Neural-network predictions for materials that may not exist (not first-principles results)

compound; space group; method; adsorption energy of H by RPBE [eV]
Sc2Fe2I(10-11) surface; P63/mmc; ML-RPBE; -0.57